Note: every value here is a machine-learned estimate of the named method's result; none was calculated or measured. Some random noise has been added.

For the N interstitial next to one Cd atom in place of a host Ge atom in SiGe, the estimated HSE06 binding energy (drop in energy from two distant neutral defects to one neutral pair) is 1.7 eV.
When the YGa6/Si(001) interface with an extra W atom between lattice sites (remark: an idealized interface) is treated with estimated r2SCAN, the interface segregation energy is -1.4 eV.
Estimated r2SCAN relaxed interfacial work of separation for Sn(100) on FeB-type TiSi(001) with B at a dose of 1.4e15 cm^-2 between them (remark: not checked against measurements): about 1.0 J/m2.
As for a substitutional In atom placed at the Ni3Sn4-on-Ge(110) interface (remark: an idealized interface), the segregation energy per atom (most stable interface position minus a position inside the semiconductor) with estimated r2SCAN comes out at -1.0 eV.
With exchange and correlation described by estimated HSE06, the binding energy (separated minus paired, all defects neutral) for N at an interstitial site with the Cr interstitial as its nearest neighbour in θ-Al2O3 is about 6.0 eV.
The entry for a layer of Tl(0001) on a substrate of W2C(111) (ζ-Fe2N structure) with 3.4 atoms/nm² of Cl sandwiched between them (remark: this method has passed no lab check, and failed one on pairs that react) records the estimated r2SCAN+rVV10 work of adhesion (energy per area to part the interface into relaxed surfaces, leaving the impurity where the energy is lower) as 1.0 J/m2.
